Estimates for ideal, clean interfaces

{"formula": "Co2Si (001) [Pnma]/YMg (100) [Pm-3m] stack", "xc": "ML-predicted r²SCAN+rVV10", "work of separation [J/m²]": 3.82}
{"formula": "GaN (111)B [F-43m]/ZrSe2 (0001) [P-3m1] stack", "xc": "ML-predicted r²SCAN+rVV10", "work of separation [J/m²]": 0.55}
{"formula": "Pd4Se (001) [P-421c]/DyH2 (110) [Fm-3m] stack", "xc": "ML-predicted r²SCAN+rVV10", "work of separation [J/m²]": 3.08}
{"formula": "TaB2 (10-12) [P6/mmm]/CaHI (001) [P4/nmm] stack", "xc": "ML-predicted r²SCAN+rVV10", "remark": "this method failed a lab check: work of separation", "work of separation [J/m²]": 0.51}
{"formula": "Be(0001) on Y2Si2O7(111) (thortveitite structure)", "xc": "ML-predicted r²SCAN+rVV10", "remark": "this method failed a lab check: a work of adhesion's change between two substrates", "work of separation [J/m²]": 0.87}
{"formula": "NiSi2 (111) [Fm-3m]/PbTi3O7 (001) [P21/m] stack", "xc": "ML-predicted r²SCAN+rVV10", "remark": "this method failed a lab check: work of separation", "work of separation [J/m²]": 1.62}
{"formula": "BaZrO3 (100) [Pm-3m]/CdTe (100) [F-43m] stack", "xc": "ML-predicted r²SCAN+rVV10", "work of separation [J/m²]": 0.61}
{"formula": "MoO2 (100) [P42/mnm]/NdPO4 (001) [P21/c] stack", "xc": "ML-predicted r²SCAN+rVV10", "remark": "this method failed a lab check: work of separation", "work of separation [J/m²]": 0.53}
{"formula": "Fe (110) on an anti-rutile-type Ti2N (110) substrate", "xc": "ML-predicted r²SCAN+rVV10", "remark": "this method has passed no lab check, and failed one on pairs that react", "work of separation [J/m²]": 3.93}
{"formula": "P21/c ZrO2(11-1) on Fm-3m Rb2O(100)", "xc": "ML-predicted r²SCAN+rVV10", "work of separation [J/m²]": 0.4}
{"formula": "CuAl2 (211) [I4/mcm]/Ta2B (211) [I4/mcm] stack", "xc": "ML-predicted r²SCAN+rVV10", "work of separation [J/m²]": 3.99}
{"formula": "Ca2Nb2O7 (110) [Fd-3m]/GaP (110) [F-43m] stack", "xc": "ML-predicted r²SCAN+rVV10", "work of separation [J/m²]": 0.76}
{"formula": "MgI2 (0001) [P-3m1]/Ba3P2O8 (0001) [R-3m] stack", "xc": "ML-predicted r²SCAN+rVV10", "work of separation [J/m²]": 0.22}
{"formula": "V (110) [Im-3m]/KF (100) [Fm-3m] stack", "xc": "ML-predicted r²SCAN+rVV10", "remark": "this method failed a lab check: work of separation", "work of separation [J/m²]": 0.45}
{"formula": "CoB (210) [Pnma]/BiOBr (001) [P4/nmm] stack", "xc": "ML-predicted r²SCAN+rVV10", "remark": "this method failed a lab check: work of separation", "work of separation [J/m²]": 0.46}
{"formula": "Pt (100) [Fm-3m]/SrMg2Sb2 (10-11) [P-3m1] stack", "xc": "ML-predicted r²SCAN+rVV10", "remark": "this method failed a lab check: work of separation", "work of separation [J/m²]": 2.54}
{"formula": "Sc5Ge3 (0001) [P63/mcm]/ZnF2 (100) [P42/mnm] stack", "xc": "ML-predicted r²SCAN+rVV10", "remark": "this method failed a lab check: work of separation", "work of separation [J/m²]": 1.76}
{"formula": "HfB2 (0001) [P6/mmm]/RuB2 (110) [Pmmn] stack", "xc": "ML-predicted r²SCAN+rVV10", "work of separation [J/m²]": 5.89}
{"formula": "I4/mcm Mo5Ge3(100) on Pnma TiSi(210)", "xc": "ML-predicted r²SCAN+rVV10", "work of separation [J/m²]": 2.3}
{"formula": "TaAs (103) [I41md]/Rh (100) [Fm-3m] stack", "xc": "ML-predicted r²SCAN+rVV10", "work of separation [J/m²]": 3.77}
{"formula": "TaN (100) [Fm-3m]/Ca4As2O (001) [I4/mmm] stack", "xc": "ML-predicted r²SCAN+rVV10", "remark": "this method failed a lab check: work of separation", "work of separation [J/m²]": 1.17}
{"formula": "Pd (001) on a rock salt-type NaF (001) substrate", "xc": "ML-predicted r²SCAN+rVV10", "remark": "this method failed a lab check: a work of adhesion's change between two substrates", "work of separation [J/m²]": 0.46}
{"formula": "Hf3Si2 (110) [P4/mbm]/Ca2Sn (100) [Pnma] stack", "xc": "ML-predicted r²SCAN+rVV10", "remark": "this method failed a lab check: work of separation", "work of separation [J/m²]": 1.81}
{"formula": "Pm-3m HoRh(100) on Fm-3m Th(111)", "xc": "ML-predicted r²SCAN+rVV10", "work of separation [J/m²]": 3.78}
{"formula": "P-3m1 TiSe2(0001) on R-3m LiPb(10-11)", "xc": "ML-predicted r²SCAN+rVV10", "work of separation [J/m²]": 1.25}
{"formula": "I41/amd YSi2(101) on Fm-3m GdSb(100)", "xc": "ML-predicted r²SCAN+rVV10", "work of separation [J/m²]": 1.41}
{"formula": "ZrTe (10-11) [P-6m2]/Cs2S3 (110) [Cmc21] stack", "xc": "ML-predicted r²SCAN+rVV10", "remark": "this method failed a lab check: work of separation", "work of separation [J/m²]": 1.21}
{"formula": "Al (001) on a SiC (110) (zinc blende type) substrate", "xc": "ML-predicted r²SCAN+rVV10", "remark": "this method failed its lab check", "work of separation [J/m²]": 2.58}
{"formula": "Mo3Si (111) [Pm-3n]/Be (0001) [P63/mmc] stack", "xc": "ML-predicted r²SCAN+rVV10", "work of separation [J/m²]": 4.02}
{"formula": "Ti2AlN (0001) [P63/mmc]/Pt2Si (100) [I4/mmm] stack", "xc": "ML-predicted r²SCAN+rVV10", "work of separation [J/m²]": 4.78}
{"formula": "Mo5Si3 (110) [I4/mcm]/NiTe2 (0001) [P-3m1] stack", "xc": "ML-predicted r²SCAN+rVV10", "work of separation [J/m²]": 2.23}
{"formula": "Ba2Nb5O9 (001) [P4/mmm]/C (110) [Fd-3m] stack", "xc": "ML-predicted r²SCAN+rVV10", "remark": "this method failed a lab check: work of separation", "work of separation [J/m²]": 2.75}